# Surrogate-model predictions for possibly hypothetical materials (not simulated directly)

## Im-3m V (100) on a Fm-3m CrN (100) substrate
ML-r2SCAN+rVV10 with HSE06 band edges results
remark: this method failed a lab check
Schottky barrier to the conduction band: 0.38 eV

## Pm-3m LaCd (100) on a Fm-3m ScN (100) substrate
ML-r2SCAN+rVV10 with HSE06 band edges results
remark: this method failed a lab check
Schottky barrier to the conduction band: -0.06 eV

## Fm-3m Ni (110) on a F-43m InP (110) substrate
ML-r2SCAN+rVV10 with HSE06 band edges results
remark: this method failed a lab check
Schottky barrier to the conduction band: 0.41 eV

## Fm-3m Au (111) on a Pnma BaCO3 (001) substrate
ML-r2SCAN+rVV10 with HSE06 band edges results
remark: this method failed a lab check
Schottky barrier to the conduction band: 4.67 eV